Rough figures, taken from calculations and perturbed at random.

Approximate r2SCAN meta-GGA E(d = 3.96 Å) − E(nearest pair) for q = +1 (lowest found) for O on S's site next to Re on W's site in 2H-WS2 (P63/mmc): about -0.3 eV.
In the case of the Ta–vacancy pair moving on the Ni sublattice in Ni (nickel), the E_form(vacancy) from approximate r2SCAN meta-GGA is 1.56 eV.
For a La–In defect pair (La(Hf)–In(Hf)) in monoclinic hafnium oxide (P2₁/c), approximate HSE06 hybrid DFT gives the E_bind (> 0 is attractive) for Fermi energy at the conduction band edge as about 0.06 eV.
What does approximate r2SCAN+rVV10 with HSE06 band edges give for the VBO (BiOBr relative to phosphorene) of 1L-phosphorene/1L-BiOBr (remark: this method failed a lab check: barrier for holes)? about -2.56 eV.
In the approximate HSE06 hybrid DFT description of F on O's site next to F on O's site in HfSiO4 (I41/amd) (remark: the host may rearrange around F_O–F_O(-2)), the metastable E_CBM - E(-1/-2) is 1.5 eV.
For a system consisting of O migration by the interstitial mechanism in AlN (P63mc, wurtzite, charge 0), the approximate r2SCAN meta-GGA three-dimensional migration energy is about 1.73 eV.
For the E_bind (> 0 is attractive) for Fermi energy at mid-gap of a H–B defect pair (Hᵢ–B(C)) in cubic diamond (carbon), approximate HSE06 hybrid DFT yields about 1.36 eV.
In approximate r2SCAN with HSE06 band edges, the Φ_Bp associated with the TiOs–3C-SiC(001) interface (remark: this method failed its lab check) is 1.79 eV.
For the interface of Ge on Si(111), the CBO (Ge relative to Si) at the approximate HSE06 hybrid DFT level of theory is 0.15 eV.
For Fe in place of Al or Ga at the interface of Al0.25Ga0.75N on GaN(0001) (2.85×10¹⁴ per cm²), approximate HSE06 hybrid DFT gives the bulk-to-interface segregation energy ΔE_seg (GaN bulk reference) as about 0.01 eV.
The entry for a Sr–N defect pair (Sr(La)–N(O)) in rhombohedral lanthanum aluminate (R3̄c) (remark: the host may rearrange around N_O–Sr_La(+1)) records the approximate PBE0 E(+2/+1) - E_VBM as 2.2 eV.
In approximate r2SCAN meta-GGA, the bulk-to-interface segregation energy ΔE_seg (Si₀.₇₅Ge₀.₂₅ bulk reference) associated with Sb in place of Ge or Si at the interface of Si0.75Ge0.25 on Si(001) (1.69×10¹⁴ per cm²) (remark: the alloy is an ordered stand-in) is about -0.02 eV.
In approximate HSE06 hybrid DFT, the E_CBM - E(+2/+1) associated with an Y–Sr defect pair (Y(Hf)–Sr(Hf)) in o-hafnium oxide (Pca2₁) (remark: the host may rearrange around Sr_Hf–Y_Hf(+2); the host may rearrange around Sr_Hf–Y_Hf(+1)) is about 6.05 eV.
For the E(d = 5.31 Å) − E(nearest pair) for q = +1 (lowest found) for a Hf–Al defect pair (Hf(Y)–Al(Y)) in bixbyite yttrium oxide, the approximate r2SCAN meta-GGA value is about 0.06 eV.
Question: For a Sb(0001) contact to PtSe₂ monolayer, what is the unrelaxed separation energy per unit area in approximate r2SCAN+rVV10? Answer: about 0.5 J m-2.
